C₁₁H₁₃FV₂O₂S₂ (P1̄) by ML-r2SCAN+rVV10 => m_h* (DOS) 15 m0
Sr4B4Pd9Pt3 (P-6) by ML-r²SCAN => bare conduction-electron plasma energy E_p 2.6 eV
LiNiF₄ (C2/m) by ML-r2SCAN+U => molecular-field ordering temperature 22 K
C₁₃H₁₇MoO₂Se (P1̄) by ML-r2SCAN+rVV10 shifted to the HSE06 gap => refractive index at 589 nm 2.0
C7H12AgNO3Se (C2) by ML-r²SCAN => non-SOC r2SCAN band gap 3.3 eV
Ba₂SrCuSb₂S (Immm) by ML-r2SCAN+rVV10 shifted to the HSE06 gap => refractive index at 589 nm 3.4
K₂Ti₆Tl₄S₂₇ (R3) by ML-r2SCAN+rVV10 shifted to the HSE06 gap => photovoltaic efficiency limit of a 0.5 μm film from direct optical transitions 20 %
ScSn₉SbSe₃S₁₅ (R3m) by ML-r2SCAN+rVV10 and r2SCAN => maximum e_33 over all directions 0.4 C/m2